Approximate values from a learned model (not first-principles results):

Calculations on YbRhCo (Pnma) with ML-r²SCAN yield an incompressibility of 116 GPa.
Calculations on S-site F in arsenic trisulfide (P-1) with ML-r2SCAN+rVV10 with HSE06 band edges (remark: further charges may be stable) yield a (+1/0) thermodynamic transition level above the valence band edge of 1.0 eV.
With ML-r2SCAN+rVV10 with HSE06 band edges, we obtain for Im-3m Nb(111) on P63mc CdSe(10-10) (remark: this method failed a lab check) a Schottky barrier Φ<sub>n</sub> of -0.1 eV.
With ML-r2SCAN+U, we obtain for Mn2TiF8 (C2/m) an electron band mass of 21 mₑ.
With ML-r2SCAN+rVV10, we obtain for a tetragonal HfO<sub>2</sub>(001)/hexagonal PbI<sub>2</sub>(0001) [4H polytype] stack (remark: this method failed a lab check) an ideal work of separation of 0.2 J m-2.
With ML-r²SCAN, we obtain for Na<sub>2</sub>CrZr<sub>2</sub>Se<sub>6</sub> (C2/m) an isotope-pure κ<sub>ph</sub> at T = 300 K, averaged over directions (BTE, r2SCAN) of 1.6 W m⁻¹ K⁻¹.
Calculations on In0.25Ga0.75As0.0625P0.9375/Si0.9375Ge0.0625 on GaAs(001) with ML-HSE06 + spin-orbit coupling (remark: this method failed a lab check) yield a conduction band offset (Si<sub>0.9375</sub>Ge<sub>0.0625</sub> relative to In<sub>0.25</sub>Ga<sub>0.75</sub>As<sub>0.0625</sub>P<sub>0.9375</sub>) of -0.8 eV.
Calculations on a dilute Si solute in W (Im-3m) with ML-r²SCAN yield a solution energy relative to the elemental solute of 0.5 eV.
Calculations on Sr-site Cu in strontium selenate (Pnma) with ML-r2SCAN with HSE06 band edges (remark: further charges may be stable) yield a (0/-1) thermodynamic transition level above the valence band edge of 3.8 eV.
With ML-r²SCAN, we obtain for NaFePt<sub>2</sub> (101) (Pnma) a vacuum work function of 3.2 eV.
Calculations on Ba<sub>2</sub>LuO<sub>3</sub>(O<sub>2</sub>) (Cc) with ML-r2SCANh yield a predicted band gap of 2.0 eV.
Calculations on the ML MoSSe (S side down)/Cd(10-10) interface with ML-r2SCAN+rVV10 with HSE06 band edges (remark: this method failed a lab check) yield a Schottky barrier Φ<sub>n</sub> of 0.3 eV.
Calculations on V<sub>17</sub>HO<sub>23</sub> (Pmm2) with ML-HSE06 yield a predicted band gap of 1.3 eV.
With ML-r2SCAN+rVV10, we obtain for the δ-MoN-structured MoN(10−11)/Hf(0001) interface (remark: this method failed a lab check) an ideal work of separation of 5.0 J m-2.
With ML-HSE06 + spin-orbit coupling, we obtain for the interface of In<sub>0.4375</sub>Ga<sub>0.5625</sub>As<sub>0.25</sub>P<sub>0.75</sub> with In<sub>0.625</sub>Al<sub>0.25</sub>Ga<sub>0.125</sub>As<sub>0.75</sub>Sb<sub>0.25</sub>, strained to AlAs<sub>0.3125</sub>Sb<sub>0.6875</sub> (001) (remark: this method failed a lab check) a valence band offset (In<sub>0.4375</sub>Ga<sub>0.5625</sub>As<sub>0.25</sub>P<sub>0.75</sub> relative to In<sub>0.625</sub>Al<sub>0.25</sub>Ga<sub>0.125</sub>As<sub>0.75</sub>Sb<sub>0.25</sub>) of -0.2 eV.
With ML-r2SCAN+rVV10, we obtain for (Cs<sub>3</sub>O)InF<sub>4</sub> (P-1) an electron band mass of 0.5 mₑ.